# Properties predicted by machine learning (not calculations)

According to ML-HSE06, Li2O2Pd in Immm, #71 has an ion-clamped dielectric constant of 4.29.
According to ML-HSE06, the (010) surface of Cu2ZrO3 in P1 (from the bulk band edges) has an ionization potential (IP) of 5.49 eV.